Estimates, from a fitted model

# ML-estimated fundamental gap [electron volts]; ML-estimated thermal conductivity [W/(m K)]
H₄As₆S₁₁ = 2.6 1.93
BaH₂C₂O₄ = 4.8 1.66
OsK₂PCl₅ (space group Pnma) = 2.3 0.70
BaTiN1.8Cu0.2 = 1.2 2.59
Mg₀.₉Zn₀.₁SiN₂ = 5.5 14.3
Fe₂.₂₇Ti₀.₇₃O₄ = 1.1 3.51
CdS0.9Te0.1 = 2.1 4.29
AgBi0.6Yb0.4Se0.8S0.6Te0.6 = 0.58 0.379
Zr₀.₆Rb₀.₄Br₃ = 3.3 0.55
PdSe₀.₁S₀.₉ = 0.8 5.2
Gd0.6O4VY0.4 = 3.6 6.9
CoMoS4 = 1.2 5.8
InMnYbSe₅ = 1.0 1.47
V₂AlKO₇ = 2.8 2.27
Ba2As2Se7 = 1.7 0.75
K₃PO₄ = 6.1 1.57
Rb6MnZn6Te10 = 2.2 0.83
Ti₃Sm₂BaO₁₀ = 3.3 1.44
Pr2Cd9As3S12Br9 = 2.5 0.500
Cs₃.₇₅Rb₀.₂₅BiAs₃Se₇ = 1.2 0.355
NaGeHO₃ = 5.0 2.68
CuFe₄MgO₈ (space group Fd3̄m) = 1.7 6.0
K3NaAs2O6F2 = 5.5 1.39
LaCs₄As₃Se₇ = 1.8 0.422
AlAgTe₄Cd₂ = 1.6 1.07
SrSe₃ = 1.6 1.16
CsPS₂O₈ = 7.4 1.58
Cd₅SiGeBr₆O₆ = 3.7 1.04
B5.94Yb0.06O = 2.9 66
Na₁.₇Ag₀.₃CuAlF₇ (space group Imma) = 3.9 1.96
Sn₀.₉₈Li₀.₀₂S = 1.1 1.35
CaMg1.6Y0.4N2 (space group P-3m1) = 2.9 4.94